| Formula | Space group | Method | Result |
|---|---|---|---|
| AlCuBe2 | Fm-3m | ML-r2SCAN | bulk modulus B0 130 GPa |
| (11-20) hexagonal YRu3Ge2 surface | P6/mmm | ML-r2SCAN | vacuum work function 4.24 eV |